Estimates for ideal, clean interfaces

Calculations on P63/mmc Hf(10-11) on Pm-3m HfRu(100) with ML-estimated r²SCAN+rVV10 yield a work of separation of 5.7 J m-2. Calculations on Cmcm Zr3AlN(021) on Fm-3m Au(100) with ML-estimated r²SCAN+rVV10 yield a work of separation of 3.9 J m-2. Calculations on a film of RuSi(110) on Ag<sub>2</sub>O(110) with ML-estimated r²SCAN+rVV10 yield a work of separation of 3.2 J m-2. With ML-estimated r²SCAN+rVV10, we obtain for a film of body-centered cubic W(110) on YPt<sub>2</sub>(111) a work of separation of 4.6 J m-2. Calculations on a film of PrCd(100) on tetragonal YSi<sub>2</sub>(001) with ML-estimated r²SCAN+rVV10 yield a work of separation of 2.6 J m-2. With ML-estimated r²SCAN+rVV10, we obtain for a film of NdAlO<sub>3</sub>(01-12) on Cu<sub>2</sub>ZnSnS<sub>4</sub>(001) a work of separation of 1.6 J m-2. Calculations on a film of MgAu(110) on LaLuO<sub>3</sub>(100) with ML-estimated r²SCAN+rVV10 (remark: this method failed a lab check: work of separation) yield a work of separation of 1.4 J m-2. Calculations on a film of hexagonal La(0001) on AlP(111)A with ML-estimated r²SCAN+rVV10 (remark: this method failed a lab check: work of separation) yield a work of separation of 2.1 J m-2. Calculations on a film of Nb<sub>5</sub>Se<sub>4</sub>(110) on ZrH<sub>2</sub>(112) with ML-estimated r²SCAN+rVV10 yield a work of separation of 1.5 J m-2. With ML-estimated r²SCAN+rVV10, we obtain for a film of BaGeF<sub>6</sub>(11-20) on BeO(11-20) a work of separation of 0.4 J m-2. With ML-estimated r²SCAN+rVV10, we obtain for a film of cubic TaN(100) on FePt(001) a work of separation of 3.5 J m-2. With ML-estimated r²SCAN+rVV10, we obtain for a film of Nb<sub>5</sub>Si<sub>3</sub>(110) on ScTaO<sub>4</sub>(010) (remark: this method failed a lab check: work of separation) a work of separation of 1.9 J m-2. With ML-estimated r²SCAN+rVV10, we obtain for Pm-3m TmAu(110) on P4/mmm PdHg(101) a work of separation of 2.5 J m-2. Calculations on a film of FeAl<sub>3</sub>Si<sub>2</sub>(110) on Ga(111) with ML-estimated r²SCAN+rVV10 yield a work of separation of 1.9 J m-2. Calculations on Im-3m Fe(110) on P212121 Ag2GeO3(001) with ML-estimated r²SCAN+rVV10 (remark: this method failed a lab check: work of separation) yield a work of separation of 2.6 J m-2. Calculations on P63/mmc Nb2AlC(0001) on Pnnm NiSb2(010) with ML-estimated r²SCAN+rVV10 yield a work of separation of 3 J m-2.